ML estimates for known or invented materials (not simulated directly):

Calculations on the interchange of one Pt atom and one Ni atom in Ca$_{3}$Ni$_{4}$Pt$_{4}$ (space group #217) (charge: 0) with ML-DFT (r2SCAN) yield an energy cost of swapping two nearby atoms of 0.4 eV.

With ML-DFT (r2SCAN), we obtain for the interchange of one Ga atom and one Zn atom in Hf$_{6}$ZnGa (space group #123) (charge: 0) an energy cost of swapping two nearby atoms of 0.1 eV.

With ML-DFT (r2SCAN), we obtain for the interchange of one Ca atom and one Mg atom in CaMgSi (space group #129) (charge: 0) an energy cost of swapping two nearby atoms of 1.8 eV.

With ML-DFT (r2SCAN), we obtain for the interchange of one B atom and one Ni atom in Ni$_{20}$OsB$_{14}$ (space group #225) (charge: 0) an energy cost of swapping two nearby atoms of 2.2 eV.

Calculations on Ca and Al on each other's sites in CaAl2O5 (space group Cmcm) (charge: 0) with ML-r2SCAN+U yield an energy cost of swapping two nearby atoms of 2.4 eV.

Calculations on the interchange of one Mn atom and one Si atom in Mn$_{3}$GaSiB$_{2}$Ru$_{2}$ (space group #225) (charge: 0) with ML-DFT (r2SCAN) yield an energy cost of swapping two nearby atoms of 1.1 eV.

Calculations on Sr and Pd on each other's sites in SrPdGe (space group P63/mmc) (charge: 0) with ML-DFT (r2SCAN) yield an energy cost of swapping two nearby atoms of 3.6 eV.

Calculations on the interchange of one Ag atom and one Cd atom in AgCd$_{2}$InS$_{4}$ (space group #31) (charge: 0) with ML-DFT (r2SCAN) yield an energy cost of swapping two nearby atoms of 0.3 eV.

With ML-DFT (r2SCAN), we obtain for the interchange of one Fe atom and one Sn atom in FeSn$_{2}$Ge (space group #63) (charge: 0) an energy cost of swapping two nearby atoms of 1.9 eV.

Calculations on the interchange of one In atom and one Y atom in Y$_{2}$In$_{7}$ (space group #63) (charge: 0) with ML-DFT (r2SCAN) yield an energy cost of swapping two nearby atoms of 1.5 eV.

With ML-r2SCAN+rVV10, we obtain for the interchange of one Sr atom and one Eu atom in SrEuBr$_{4}$ (space group #10) (charge: 0) an energy cost of swapping two nearby atoms of 0.1 eV.

With ML-DFT (r2SCAN), we obtain for the interchange of one Rh atom and one Pd atom in RhPd$_{4}$Au (space group #12) (charge: 0) an energy cost of swapping two nearby atoms of 0.0 eV.

With ML-DFT (r2SCAN), we obtain for the interchange of one Sb atom and one W atom in Sb$_{2}$WO$_{6}$ (space group #136) (charge: 0) an energy cost of swapping two nearby atoms of 0.7 eV.

Calculations on Ga and Pd on each other's sites in YPdGa (space group Pnma) (charge: 0) with ML-DFT (r2SCAN) yield an energy cost of swapping two nearby atoms of 0.7 eV.

With ML-DFT (r2SCAN), we obtain for the interchange of one Be atom and one Te atom in Be$_{10}$Te$_{6}$SO$_{3}$ (space group #119) (charge: 0) an energy cost of swapping two nearby atoms of 7.3 eV.

With ML-DFT (r2SCAN), we obtain for Ni and Fe on each other's sites in Fe2Ni7 (space group Cmmm) (charge: 0) an energy cost of swapping two nearby atoms of 0.1 eV.

With ML-DFT (r2SCAN), we obtain for W and Mo on each other's sites in WMoTe4 (space group P-6m2) (charge: 0) an energy cost of swapping two nearby atoms of 0.0 eV.

With ML-DFT (r2SCAN), we obtain for the interchange of one Ca atom and one As atom in CaAs (space group #63) (charge: 0) an energy cost of swapping two nearby atoms of 4.9 eV.

Calculations on the interchange of one Be atom and one Ge atom in Be$_{2}$Ge$_{2}$As$_{3}$P (space group #5) (charge: 0) with ML-DFT (r2SCAN) yield an energy cost of swapping two nearby atoms of 0.8 eV.

With ML-DFT (r2SCAN), we obtain for the interchange of one Sn atom and one Mg atom in Mg$_{5}$Ti$_{4}$Ga$_{7}$Sn$_{6}$ (space group #65) (charge: 0) an energy cost of swapping two nearby atoms of 0.7 eV.

With ML-r2SCAN+rVV10, we obtain for the interchange of one P atom and one S atom in Ba$_{2}$P$_{2}$S$_{6}$ (space group #14) (charge: 0) an energy cost of swapping two nearby atoms of 4.2 eV.

Calculations on the interchange of one Sc atom and one V atom in ScV$_{2}$PbC (space group #136) (charge: 0) with ML-DFT (r2SCAN) yield an energy cost of swapping two nearby atoms of 1.3 eV.

With ML-DFT (r2SCAN), we obtain for the interchange of one Sr atom and one In atom in Sr$_{6}$Ca$_{3}$Sc$_{2}$In$_{4}$O$_{18}$ (space group #15) (charge: 0) an energy cost of swapping two nearby atoms of 1.4 eV.

Calculations on the interchange of one Zr atom and one C atom in Zr$_{8}$C$_{7}$ (space group #212) (charge: 0) with ML-DFT (r2SCAN) yield an energy cost of swapping two nearby atoms of 9.9 eV.

Calculations on the interchange of one Sb atom and one Pd atom in Y$_{6}$Pd$_{2}$Sb (space group #71) (charge: 0) with ML-DFT (r2SCAN) yield an energy cost of swapping two nearby atoms of 1.0 eV.

With ML-DFT (r2SCAN), we obtain for the interchange of one Ir atom and one Si atom in Ir$_{6}$Si$_{5}$ (space group #11) (charge: 0) an energy cost of swapping two nearby atoms of 2.2 eV.

With ML-DFT (r2SCAN), we obtain for the interchange of one Al atom and one Cu atom in Y$_{2}$Cu$_{3}$Al (space group #69) (charge: 0) an energy cost of swapping two nearby atoms of 0.2 eV.

With ML-DFT (r2SCAN), we obtain for the interchange of one Ru atom and one Tm atom in TmRu$_{3}$C (space group #221) (charge: 0) an energy cost of swapping two nearby atoms of 5.2 eV.

With ML-DFT (r2SCAN), we obtain for the interchange of one Sb atom and one Rb atom in RbBaSbO$_{4}$ (space group #19) (charge: 0) an energy cost of swapping two nearby atoms of 4.4 eV.

Calculations on the interchange of one Au atom and one Sb atom in Ca$_{3}$Au$_{3}$Sb$_{4}$ (space group #220) (charge: 0) with ML-r2SCAN+rVV10 yield an energy cost of swapping two nearby atoms of 2.0 eV.

With ML-r2SCAN+rVV10, we obtain for the interchange of one Ti atom and one Lu atom in SrLu$_{2}$MgTi$_{2}$H$_{14}$ (space group #65) (charge: 0) an energy cost of swapping two nearby atoms of 1.0 eV.

With ML-r2SCAN+rVV10, we obtain for the interchange of one Bi atom and one Ga atom in LaGaBi$_{2}$ (space group #191) (charge: 0) an energy cost of swapping two nearby atoms of 1.2 eV.